Surrogate-model predictions

diamond cubic silicon (Fd-3m), Mn–Pd complex (Mn$_{\mathrm{i}}$–Pd$_{\mathrm{Si}}$) by ML-HSE06 → pairing energy (energy released on pairing) for (Pd$_{\mathrm{Si}}$-Mn$_{\mathrm{i}}$)$^{×}$ from Pd$_{\mathrm{Si}}$′ + Mn$_{\mathrm{i}}^{•}$ 1.46 eV
3C-SiC (F-43m), N on Si's site next to interstitial Li by ML-predicted HSE06 → pairing energy (energy released on pairing) for (N$_{\mathrm{Si}}$-Li$_{\mathrm{i}}$)$^{•}$ from N$_{\mathrm{Si}}^{×}$ + Li$_{\mathrm{i}}^{•}$ 0.71 eV
monoclinic gallia, Mo–Ca complex (Mo$_{\mathrm{Ga}}$–Ca$_{\mathrm{Ga}}$) by estimated HSE06 → pairing energy (energy released on pairing) for (Ca$_{\mathrm{Ga}}$-Mo$_{\mathrm{Ga}}$)′ from Ca$_{\mathrm{Ga}}$′ + Mo$_{\mathrm{Ga}}^{×}$ 0.06 eV
wurtzite gallium(III) nitride, Cr–Mg complex (Cr$_{\mathrm{i}}$–Mg$_{\mathrm{Ga}}$) by estimated HSE06 → pairing energy (energy released on pairing) for neutral defects 3.56 eV
ferroelectric orthorhombic hafnium dioxide, F–Cu complex (F$_{\mathrm{i}}$–Cu$_{\mathrm{i}}$) by estimated HSE06 → pairing energy (energy released on pairing) for (Cu$_{\mathrm{i}}$-F$_{\mathrm{i}}$)$^{••}$ from Cu$_{\mathrm{i}}^{••}$ + F$_{\mathrm{i}}^{×}$ 0.36 eV
wurtzite AlN (P63mc), interstitial H next to interstitial Li by estimated HSE06 → pairing energy (energy released on pairing) for E$_F$ at the VBM -0.31 eV
baddeleyite (zirconium oxide), Zr–Ta complex (Zr$_{\mathrm{O}}$–Ta$_{\mathrm{Zr}}$) by surrogate HSE06 → pairing energy (energy released on pairing) for (Ta$_{\mathrm{Zr}}$-Zr$_{\mathrm{O}}$)′ from Ta$_{\mathrm{Zr}}^{×}$ + Zr$_{\mathrm{O}}$′ 1.22 eV
monoclinic HZO (HfZrO$_4$) (Pc), K–Se complex (K$_{\mathrm{i}}$–Se$_{\mathrm{O}}$), an ordered alloy by ML-predicted HSE06 → pairing energy (energy released on pairing) for (Se$_{\mathrm{O}}$-K$_{\mathrm{i}}$)′ from Se$_{\mathrm{O}}^{×}$ + K$_{\mathrm{i}}$′ 0.51 eV
alpha-quartz silicon dioxide, Ga–Be complex (Ga$_{\mathrm{Si}}$–Be$_{\mathrm{Si}}$) by ML-predicted HSE06 → pairing energy (energy released on pairing) for (Be$_{\mathrm{Si}}$-Ga$_{\mathrm{Si}}$)′ from Be$_{\mathrm{Si}}^{×}$ + Ga$_{\mathrm{Si}}$′ 0.93 eV
alpha-aluminium oxide (R-3c), Zn–Cd complex (Zn$_{\mathrm{Al}}$–Cd$_{\mathrm{Al}}$) by surrogate HSE06 → pairing energy (energy released on pairing) for (Cd$_{\mathrm{Al}}$-Zn$_{\mathrm{Al}}$)$^{••}$ from Cd$_{\mathrm{Al}}^{•}$ + Zn$_{\mathrm{Al}}^{•}$ -0.11 eV